Crystal  Method  Remark  Hole barrier from the first layer into the second [eV]
In0.0625Al0.125Ga0.8125As0.75P0.25/InAlAs (81.25% In) heterojunction, (001) orientation, at the in-plane lattice constant of GaAs  ML-HSE06 with spin–orbit coupling  this method failed a lab check  -0.32
Zn0.3125Cd0.125Mg0.5625S0.4375Se0.5625/GeSn (6.25% Sn) heterojunction, (001) orientation, at the in-plane lattice constant of InP  ML-HSE06 with spin–orbit coupling  this method failed a lab check  -2.09